Estimates, from a fitted model

Columns: ML-estimated Debye temperature [kelvin]; ML-estimated bulk modulus [GPa]
Ba3Yb1.99Se0.01 | 106 11.9
CeSc11Ti | 296 54
SbAsAl$_{5}$ | 325 60
ErYb | 130 22.9
SiWZr | 411 193
NiH$_{8}$Br$_{2}$O$_{4}$ | 293 24.7
B$_{5}$Pt$_{9}$Sr$_{3}$ | 301 168
IrAsEu | 214 91
Ga$_{5}$HfMn | 335 103
LaCu3Ru4P12 | 509 150
PrAsPt | 240 111
GeCl2 | 184 19.2
CsCo$_{2}$As$_{2}$ | 247 46.6
Mo$_{0.96}$Ir$_{0.04}$O$_{3}$ | 387 47.0
BrCrO$_{0.4}$S$_{0.6}$ | 243 19.7
Li$_{0.88}$Nb$_{3}$O$_{0.33}$N$_{3.67}$ | 496 245
Sm$_{2}$Cu$_{2}$GeO$_{7}$ | 426 132
Ca3Ga2 | 265 34.3
TaW$_{2}$ | 326 281
NiB12 | 1146 220
Mn(CoBi)2 | 189 77
Bi0.51Pb1.49Pd | 157 72
Rh$_{4}$C$_{3}$ [R$\bar{3}$m] | 401 241
NdB$_{2}$Rh | 395 158